Machine-learning estimates for materials that may not exist:

Formula	Space group	Theory	Result
La4Y4Ga4Au3N3	R3m	ML-DFT (r2SCAN)	interband ε2 (0.5 eV) 32.0
Ra2Na10Sr3Ce5S20	F-43m	ML-DFT (r2SCAN)	largest atomic moment 0.64 μB
Ag2TiCrO6	Cmcm	ML-DFT (r2SCAN)	cohesive energy 4.83 eV/atom
RuPS	P21/c, #14	ML-r2SCAN+SOC	valence spin splitting 0.00 meV
V2NbFe	P4/mmm	ML-DFT (r2SCAN)	magnetic moment 0.116 μB/atom
SrCoOS	P63mc, #186	ML-r2SCAN and HSE06	largest shear thickness coupling k2 2.5 %
LiSrAlF6	P21/c, #14	ML-r2SCAN shifted to the HSE06 gap	refractive index at 589 nm 1.40
NaLaNiWO6	P21/m	ML-r2SCAN+U	elastic constant (C44) 73.6 GPa